Surrogate-model predictions

P63/mmc Mg(0001) on Fm-3m SrF2(111) by surrogate r2SCAN+rVV10 (remark: this method failed a lab check: work of separation) → work of separation (WoS) 0.32 J/m2
SrCN2(01-12) [R-3m] with a CuScO2(10-10) [P6_3/mmc] overlayer by surrogate r2SCAN+rVV10 → work of separation (WoS) 0.66 J/m2